Estimated by a model fitted to DFT

crystal  space group  case  method  binding energy Eb for Ag_Zn^{•} + Sr_Zn^{×} ⇌ (Ag_Zn–Sr_Zn)^{•} (energy released on pairing) [eV]
InGaZnO4  P2/m  Ag on Zn's site next to Sr on Zn's site, an ordered alloy  estimated hybrid DFT (HSE06)  0.18